compound & symmetry & theory & effective mass of a hole (m*h) [m_0] \\
\hline
silver gallium iodide (AgGaI4) & I-4, no. 82 & ML-r2SCAN+rVV10 & 1.50 \\
LiSrSI & R-3m, no. 166 & ML-r2SCAN+rVV10 & 1.87 \\
GaTeSe2 & P1, no. 1 & ML-r2SCAN+rVV10 & 1.08 \\
AgAu2VSe4 & P-42m & ML-r2SCAN & 0.57 \\
bismuth niobium oxide (Bi7Nb3O18) & P1, no. 1 & ML-r2SCAN & 5.6 \\
ordered Ba3Sb0.5As1.5 & Cmc21, no. 36 & ML-r2SCAN+rVV10 & 1.87 \\
CsK2InAg2Te4 & Imm2 & ML-r2SCAN+rVV10 & 0.61 \\
sodium indium bromide (Na5InBr6) & C2/m, no. 12 & ML-r2SCAN+rVV10 & 2.29 \\
ZnIn2(P2O7)2 & C2/c & ML-r2SCAN & 5.5 \\
ZnSnVF6 & P-1 & ML-r2SCAN+U & 26.0 \\
Sc17RuTaMo2O36 & P1, no. 1 & ML-r2SCAN & 19.5 \\
Pb2AlPaO6 & R3 & ML-r2SCAN & 1.17 \\